N12H10 (space group P21/c), (11-1) surface | ML-r²SCAN+rVV10 | surface energy 0.22 J/m²